Surrogate-model predictions for known or invented materials.

SrCd<sub>3</sub>V<sub>4</sub>O<sub>12</sub> (#4) / ML-r2SCAN+U+rVV10 / shear modulus: 69 GPa
Ba5In2Cu2S17 (R3c) / ML-r2SCAN+rVV10 / shear modulus: 17.0 GPa
Ta<sub>3</sub>Ni<sub>2</sub>Se<sub>5</sub> (#176) / ML-LDA / shear modulus: 49 GPa
Ca<sub>2</sub>La<sub>2</sub>Pt<sub>3</sub> (#166) / ML-r2SCAN / shear modulus: 23.1 GPa